According to ML-r2SCAN+rVV10 with HSE06 band edges, NbC (100) [Fm$\bar{3}$m] deposited on La$_{2}$Hf$_{2}$O$_{7}$ (110) [Fd$\bar{3}$m] (remark: this method failed a lab check) has an n-type barrier height of 2.0 eV.